Q: What does ML-HSE06 give for a (100)-oriented surface of NbP₃ReS₉Te₇ (space group Pbcm, orthorhombic) (from the bulk band edges)?
A: The IP is 5.51 eV.